{"compound": "K0.5Ag0.5NbO3/K0.5Ag0.5TaO3 heterojunction, coherently strained to (001)-oriented Sr0.5Pb0.5Zr0.25Ti0.75O3", "method": "an ML model of a dielectric-dependent hybrid with spin–orbit coupling", "remark": "this method failed a lab check", "ΔEv (K0.5Ag0.5NbO3 relative to K0.5Ag0.5TaO3) [eV]": 0.2}
{"compound": "In0.1875Al0.8125As0.75P0.25/In0.75Ga0.25As heterojunction, coherently strained to (001)-oriented In0.25Al0.75As", "method": "ML-HSE06 with spin–orbit coupling", "remark": "this method failed a lab check", "ΔEv (In0.1875Al0.8125As0.75P0.25 relative to In0.75Ga0.25As) [eV]": -0.6}
{"compound": "H2As2O7", "space_group": "C2/c", "method": "ML-r2SCAN", "me* [m_e]": 0.5}
{"compound": "B2 BaSe(110) slab", "system": "from the bulk band edges", "method": "ML-r2SCAN+rVV10", "VBM depth below vacuum [eV]": 4.0}
{"compound": "ScAs", "space_group": "Fm-3m", "method": "ML-PBEsol", "room-temperature resistivity [uOhm cm]": 16}
{"compound": "C12H7MoNO3S3", "space_group": "P2_1", "method": "ML-r2SCAN+rVV10", "effective mass (holes) [m_e]": 7}
{"compound": "amorphous Si0.88Al0.12O0.6N0.9", "method": "ML-r2SCAN with HSE06's shift", "remark": "a learned potential made the glass; this method failed a lab check", "estimated E_Tauc [eV]": 5.0}
{"compound": "AuMnHf2", "space_group": "Fm-3m", "method": "ML-r2SCAN", "elastic shear modulus [GPa]": 50}